Rough figures, taken from calculations and perturbed at random.

The approximate HSE06 + SOC data give the valence band offset of AlP with respect to In₀.₀₆₂₅Al₀.₉₃₇₅As₀.₃₁₂₅P₀.₆₈₇₅ for the interface of AlP with In₀.₀₆₂₅Al₀.₉₃₇₅As₀.₃₁₂₅P₀.₆₈₇₅ (substrate: GaP(001)) as about -0.6 eV.
Density functional theory with approximate dielectric-dependent hybrid + SOC puts the valence band offset of LaScO₃ with respect to Ba₀.₅Pb₀.₅TiO₃ for LaScO3/Ba0.5Pb0.5TiO3 on Ba0.5Pb0.5TiO3(001) at -0.94 eV.
With exchange and correlation described by approximate HSE06 + SOC, the valence band offset of ZnS₀.₃₁₂₅Se₀.₆₈₇₅ with respect to Hg₀.₃₁₂₅Mg₀.₆₈₇₅S for the interface of ZnS₀.₃₁₂₅Se₀.₆₈₇₅ with Hg₀.₃₁₂₅Mg₀.₆₈₇₅S (substrate: GaAs(001)) is about 0.83 eV.
[approximate HSE06 + SOC] The valence band offset of Mg₀.₂₅Zn₀.₇₅O with respect to ZnO for the interface of Mg₀.₂₅Zn₀.₇₅O with ZnO (substrate: Mg₀.₂₅Zn₀.₇₅O(0001)) (remark: this method failed a lab check: barrier for holes) is about -0.2 eV.
The valence band offset of InAs with respect to GaAs₀.₀₆₂₅Sb₀.₉₃₇₅ obtained with approximate HSE06 + SOC for the interface of InAs with GaAs₀.₀₆₂₅Sb₀.₉₃₇₅ (substrate: InAs(001)) is -0.62 eV.
The approximate HSE06 + SOC functional places the valence band offset of Al₀.₁₂₅Ga₀.₈₇₅N with respect to GaN for the interface of Al₀.₁₂₅Ga₀.₈₇₅N with GaN (substrate: GaN(101̄0)) (remark: this method failed a lab check: barrier for holes) at about -0.20 eV.
